{"compound": "trigonal K₃Bi(AsO₄)₂", "space_group": "P-3m1, trigonal", "method": "ML-r2SCAN", "mn* parallel to the (001) plane [m_e]": 0.40}